Machine-learning estimates for real and hypothetical materials (not first-principles results).

Crystal & Symmetry & Case & Theory & Remark & Result \\
\hline
Sn₂LaMg₃O₇ & P1, no. 1 & - & ML-HSE & - & predicted band gap Eg 2.06 eV \\
amorphous SiO₂/HfO₂ stack with a layer of tin oxide & - & - & ML-r²SCAN & a learned potential made the glass; this method failed a lab check; the HfO2 is largely crystalline & threshold voltage shift -0.016 V \\
GdFeSeO₆ & P-31c, no. 163 & - & ML-HSE & - & predicted band gap Eg 3.65 eV \\
ZnTm₂GeN₄ & Pc, no. 7 & - & ML-r²SCAN & - & heat of formation -1.11 eV per atom \\
amorphous SiO2/HfO2 with an oxide layer of 75% Ag and 25% Sr & - & - & ML-r²SCAN & a learned potential made the glass; this method failed a lab check; the HfO2 is largely crystalline & threshold voltage shift -1.058 V \\
SiTe2 & P21/c & interstitial Te, in the growth that favours it most & ML-r2SCAN+rVV10 with HSE06 band edges & further charges may be stable & defect formation enthalpy with the Fermi energy at midgap 0.99 eV \\
SiSnS₄ & P2/m, no. 10 & - & ML-HSE06+D3 & - & heat of formation -0.49 eV per atom \\
Au (111)/andalusite-structured Al₂SiO₅ (001) & - & - & ML-r2SCAN+rVV10 & this method failed a lab check & W_sep 0.67 J/m^2 \\
CoIn₃ in contact with AlGaSb₂ (110) & - & - & ML-r²SCAN & - & interfacial energy per unit area (γ_int) 0.56 J/m^2 \\
Tl₂US₄Cl₂ & C2/m, no. 12 & - & ML-r2SCAN+U & - & heat of formation -1.13 eV per atom \\
Dy2Cu2O5 & Pna21 & - & ML-r²SCAN & - & hole effective mass 14.2 m_0 \\
HfSn in contact with AlGaN₂ (10-10) & - & - & ML-r2SCAN with HSE06 band edges & this method failed a lab check & Ec − EF at the interface 1.34 eV \\